Estimates for ideal, clean interfaces

* C2/m ZnV2O6(10-1)/I41/amd TaBO4(110) interface: ML-r²SCAN+rVV10 work of separation W_sep 0.7 J m⁻²
* Cr(110)/polar orthorhombic hafnia-structured ZrO2(100) interface: ML-r²SCAN+rVV10 (remark: this method failed a lab check: a work of adhesion's change between two substrates) work of separation W_sep 2.23 J m⁻²
* Ibam Ba2ZnSb2(110)/P42/mnm GeO2(110) interface: ML-r²SCAN+rVV10 work of separation W_sep 1 J m⁻²
* P63/mmc Mg(0001)/P21212 Pd7Se4(010) interface: ML-r²SCAN+rVV10 work of separation W_sep 2.54 J m⁻²
* P63/mmc AuSn(0001)/P63/mmc V2GaC(0001) interface: ML-r²SCAN+rVV10 work of separation W_sep 3.33 J m⁻²
* P6/mmm TaB2(10-11)/Fm-3m PbSe(111) interface: ML-r²SCAN+rVV10 (remark: this method failed a lab check: work of separation) work of separation W_sep 0.64 J m⁻²
* P6/mmm ThNi2(10-10)/Pm-3m TmAu(110) interface: ML-r²SCAN+rVV10 work of separation W_sep 3.25 J m⁻²
* Fm-3m Pt(111)/P21/c NdSe2(10-2) interface: ML-r²SCAN+rVV10 (remark: this method failed a lab check: work of separation) work of separation W_sep 2.13 J m⁻²
* Im-3m Fe(111)/R-3m Th3N4(01-15) interface: ML-r²SCAN+rVV10 (remark: this method failed a lab check: work of separation) work of separation W_sep 2.49 J m⁻²
* I41md NbAs(101) on Cmcm ZrTe5(010): ML-r²SCAN+rVV10 work of separation W_sep 0.74 J m⁻²
* Pm-3m TiIr3(100) on Fm-3m ScB12(110): ML-r²SCAN+rVV10 work of separation W_sep 4.88 J m⁻²
* Fm-3m GdSb(100)/Immm V3B4(110) interface: ML-r²SCAN+rVV10 work of separation W_sep 2.4 J m⁻²
* P42/n Zr3Si(100)/Fm-3m Ir(100) interface: ML-r²SCAN+rVV10 work of separation W_sep 5.69 J m⁻²
* Imma BaAg2(011)/I4/mcm Mo2B(101) interface: ML-r²SCAN+rVV10 work of separation W_sep 1.93 J m⁻²
* Pm-3m CoAl(100) on Fm-3m Co2MnSi(211): ML-r²SCAN+rVV10 work of separation W_sep 4.81 J m⁻²
* P63/mmc Er(0001)/Fd-3m SrPd2(111) interface: ML-r²SCAN+rVV10 work of separation W_sep 2.47 J m⁻²
* P63/mmc Hf(0001)/P-3m1 BaMg2Sb2(0001) interface: ML-r²SCAN+rVV10 (remark: this method failed a lab check: work of separation) work of separation W_sep 1.65 J m⁻²
* Pm-3m CoGa(110)/Pm-3m LuMg(110) interface: ML-r²SCAN+rVV10 work of separation W_sep 2.94 J m⁻²
* I4/mmm Ba2PbO4(112)/P-3m1 BaMg2Bi2(10-11) interface: ML-r²SCAN+rVV10 work of separation W_sep 1.29 J m⁻²
* Cmcm BaZnOS(011)/I4/mmm Pr2O2Te(101) interface: ML-r²SCAN+rVV10 work of separation W_sep 1.26 J m⁻²
* I4/mmm Pt2Si(112)/P21212 Pd7Se4(010) interface: ML-r²SCAN+rVV10 work of separation W_sep 2.36 J m⁻²
* Pm-3n V3Sn(100) on Fm-3m Al(100): ML-r²SCAN+rVV10 work of separation W_sep 2.84 J m⁻²
* Pmmn Cu3Sn(100)/P63/mmc Zr(0001) interface: ML-r²SCAN+rVV10 work of separation W_sep 3.3 J m⁻²
* P-3m1 SiTe2(0001) on R-3c Ga2O3(0001): ML-r²SCAN+rVV10 (remark: this method failed a lab check: work of separation) work of separation W_sep 0.38 J m⁻²
* Cmcm YGe(010)/F-43m CdS(110) interface: ML-r²SCAN+rVV10 (remark: this method failed a lab check: work of separation) work of separation W_sep 1.4 J m⁻²
* Fd-3m SrPd2(110)/Pm-3m BaMoO3(110) interface: ML-r²SCAN+rVV10 work of separation W_sep 1.6 J m⁻²
* Im-3m Na(100)/R-3m RbSmO2(0001) interface: ML-r²SCAN+rVV10 (remark: this method failed a lab check: work of separation) work of separation W_sep 0.16 J m⁻²
* Pnma PdSi(011)/Cmcm CrB(010) interface: ML-r²SCAN+rVV10 work of separation W_sep 3.46 J m⁻²
* CuZn(110) on SiO2(111) (α-cristobalite structure): ML-r²SCAN+rVV10 (remark: this method failed a lab check: a work of adhesion's change between two substrates) work of separation W_sep 0.58 J m⁻²
* Fd-3m LiZn(111)/P4/nmm ZrS(001) interface: ML-r²SCAN+rVV10 work of separation W_sep 0.76 J m⁻²
* Fd-3m HfMo2(100)/Cmcm Gd3NbO7(010) interface: ML-r²SCAN+rVV10 (remark: this method failed a lab check: work of separation) work of separation W_sep 1.97 J m⁻²
* Fddd TiGe2(010) on P63/mcm Ta5N6(0001): ML-r²SCAN+rVV10 work of separation W_sep 2.6 J m⁻²